Estimated by a model fitted to DFT

polar orthorhombic HfO2, gold interstitial migration, q=+1 by estimated DFT (r2SCAN) → migration barrier 1.25 eV
AlAs, vanadium interstitial migration, q=-1 by surrogate DFT (r2SCAN) → migration barrier 1.37 eV
Si2N2O in Cmc21, Ru migration by the interstitial mechanism, orthorhombic, charge +1 by surrogate hybrid DFT (HSE06) → migration barrier 0.69 eV
tetragonal HfSiO4 in I41/amd, Hf_Si–Ta_Hf pair by ML-predicted hybrid DFT (HSE06) → binding energy (Hf_Si (q = 0) + Ta_Hf (q = 0) ⇌ (Hf_Si-Ta_Hf) (q = 0), positive = bound) 0.46 eV
β-Si3N4 in P63/m, As on N's site next to Fe on Si's site by surrogate hybrid DFT (HSE06) → binding energy (As_N (q = +2) + Fe_Si (q = +1) ⇌ (As_N-Fe_Si) (q = +3), positive = bound) 2.1 eV
hcp Co, migration of the Ni_Co–Va_Co pair by ML-estimated DFT (r2SCAN) → migration barrier 0.81 eV
GaN, Y_Ga–Ga_i pair by ML-hybrid DFT (HSE06) → binding energy (Y_Ga (q = 0) + Ga_i (q = +1) ⇌ (Y_Ga-Ga_i) (q = +1), positive = bound) 0.36 eV
monoclinic ZrO2, In_Zr–Te_O pair by surrogate hybrid DFT (HSE06) (remark: shallow levels aren't counted) → (5+/3+) CTL above the VBM 0.82 eV
bulk 2H-WSe2, phosphorus interstitial migration, q=+1 by ML-DFT (r2SCAN) → migration barrier 0.98 eV
Ge, Se_Ge–C_i pair by ML-hybrid DFT (HSE06) (remark: shallow levels aren't counted) → (2+/+) CTL above the VBM 0.1 eV
ZnSe, molybdenum interstitial migration, q=+2 by ML-predicted DFT (r2SCAN) → migration barrier 0.97 eV
ZnTe, phosphorus interstitial migration, q=0 by surrogate DFT (r2SCAN) → migration barrier 0.57 eV
monoclinic ZnGaInO4 in P2/m, Si_Zn–Va_Ga pair, long-range-ordered alloy by estimated hybrid DFT (HSE06) → binding energy (Fermi level at the conduction band minimum, positive = bound) 2.28 eV
2H-WS2 in P63/mmc, C on S's site next to K on W's site by estimated hybrid DFT (HSE06) → binding energy (C_S (q = 0) + K_W (q = -1) ⇌ (C_S-K_W) (q = -1), positive = bound) 1.45 eV
bixbyite In2O3, Se_O–Ta_In pair by ML-estimated hybrid DFT (HSE06) → binding energy (Fermi level in the middle of the gap, positive = bound) -0.08 eV
AlN, As_N–K_i pair by surrogate hybrid DFT (HSE06) → binding energy (neutral pair from neutral constituents, positive = bound) 0.2 eV